Within ML-DFT-PBEsol, the (110) facet of Sc<sub>7</sub>Ga<sub>3</sub>Ge<sub>9</sub>Pt<sub>17</sub> (space group No. 107) is found to have an E<sub>vac</sub> − E<sub>F</sub> of 4.41 eV.